Task: estimate the ML-r2SCAN with HSE06 band edges result for Ca vacancy in Ba3CaCu3SO10 (space group Cm) (in the growth that favours it most) (remark: further charges may be stable).
Answer: formation energy ΔE_f with the Fermi level at the center of the bandgap 1.96 eV

Task: estimate the ML-DFT (r2SCAN) result for Mn5Mo10W5C6N4 (space group R-3m).
Answer: plasma energy ħω_p 2.45 eV

Q: What does ML-r2SCAN+rVV10 give for Re (0001) in contact with SnO (001) (remark: this method failed a lab check)?
A: The work of interfacial separation per unit area is 1.66 J/m2.

Task: estimate the ML-r2SCAN+rVV10 result for melt-quenched amorphous Zr10Te15Se75 (at.%) (remark: a learned potential made the glass).
Answer: energy of formation ΔE_f -0.16 eV per atom

Q: What does ML-DFT (r2SCAN) give for RuRh4Al5 (space group P4/mmm)?
A: The plasma energy ħω_p is 4.44 eV.

Task: estimate the ML-DFT (r2SCAN) result for YMnGe (space group I4_1md) (remark: without LO-TO splitting).
Answer: maximum zone-center phonon frequency (no LO-TO splitting) 243 1/cm

Q: What does ML-r2SCAN+rVV10 give for ML GaTe supported on Ti (0001)?
A: The work per unit area to rigidly separate the interface is 1.76 J/m2.

Q: What does ML-r2SCAN+rVV10 give for NaCl (100) grown on Sr2Ta2O7 (010) (remark: this method failed a lab check)?
A: The interface separation energy is 0.55 J/m2.

Task: estimate the ML-DFT (r2SCAN) result for Li3Y2GaSi3O12 (space group P2_1).
Answer: shear modulus μ 56 GPa

Q: What does ML-DFT (r2SCAN) give for CsLu(O2)2 (space group I4_1/a)?
A: The isotope-pure κ_ph at T = 300 K, averaged over directions (BTE, r2SCAN) is 1.96 W/(m K).

Q: What does ML-r2SCAN+rVV10 give for IrGe (001) grown on cubic HfO2 (110) (remark: this method failed a lab check)?
A: The interface separation energy is 1.50 J/m2.

Task: estimate the ML-DFT (r2SCAN) result for ZrN on GaAs (110).
Answer: interfacial energy 1.54 J/m2

Q: What does ML-r2SCAN with HSE06 band edges give for the point defect V_O in InTaO4 (space group P2/c) (remark: further charges may be stable)?
A: The ε(0/+) − E_v is 3.34 eV.

Task: estimate the ML-r2SCAN+rVV10 result for Re (0001) in contact with ReB2 (11−20) (remark: this method failed a lab check).
Answer: work of interfacial separation per unit area 5.57 J/m2

Q: What does ML-r2SCAN+rVV10 give for Hf (10-10) grown on LaYO3 (100) (remark: this method failed a lab check)?
A: The interface separation energy is 2.19 J/m2.

Task: estimate the ML-r2SCAN+U result for a (11-2)-oriented PaTaO5 surface (space group C2/c).
Answer: IP 7.10 eV

Task: estimate the ML-DFT (r2SCAN) result for the (0001) surface of AlV3Ga2O12 (space group R3) (from the bulk band edges).
Answer: IP 8.60 eV

Task: estimate the ML-r2SCAN on a learned potential's paths result for palladium vacancy (V_Pd) diffusion in Cr6Fe2TcPd12Rh6 (space group R3) (path: the easiest).
Answer: migration energy barrier 1.15 eV

Q: What does ML-HSE06+D3 give for Hg3(ScF4)2F4 (space group P-3c1)?
A: The estimated VBM–CBM gap is 4.31 eV.

Task: estimate the ML-hybrid DFT (HSE06) result for the (012) surface of V2Zn3Ag6Ge3S16 (space group P212121) (from the bulk band edges).
Answer: IP 6.42 eV

Task: estimate the ML-r2SCAN with HSE06 band edges result for the point defect Sc_Se in AgScSe2 (space group I-42d) (remark: further charges may be stable).
Answer: ε(0/+) − E_v 1.48 eV

Task: estimate the ML-DFT (r2SCAN) result for YScFe3Ge2 (space group Pnnm).
Answer: shear modulus μ 62 GPa

Q: What does ML-DFT (r2SCAN) give for a (110)-oriented Mg6WO8 surface (space group Cmmm)?
A: The IP is 2.88 eV.

Task: estimate the ML-r2SCAN+rVV10 result for CoB (110) grown on MnPt (110) (remark: this method failed a lab check).
Answer: interface separation energy 3.92 J/m2